Rough figures, taken from calculations and perturbed at random.

System: Bi2Te3 on SnS2; functional: approximate r2SCAN+rVV10 with HSE06 band edges; band offset CBM(Bi2Te3) − CBM(SnS2): about 0.22 eV.
For sample 17 of the contact of amorphous Ti0.50Si0.50 on silicon with Si replaced by Ga at plane 3, site 1 (4 Si neighbours), we find the approximate r2SCAN (VASP, relaxed) E_seg relative to the bulk to be -0.42 eV.
The short answer is that the approximate DFT-HSE06 interfacial segregation energy relative to bulk Si0.5Ge0.5 for Sb in place of Ge or Si at the interface of Si0.5Ge0.5 on Si(110) (1.19×10¹⁴ per cm²) (remark: the alloy is an ordered stand-in) is about -0.01 eV.
Evaluating the lowest energy found at a separation of 4.6 Å relative to the nearest-neighbor pair (charge state -2) for La on Hf's site next to N on O's site in HfZrO4 (Pc, an ordered alloy) with approximate DFT-r2SCAN gives -0.1 eV.
The approximate DFT-HSE06 pair binding energy (neutral defects, isolated defects minus complex) for a zirconium–tungsten defect pair (ZrIn–WIn) in bixbyite In2O3 is -0.55 eV.
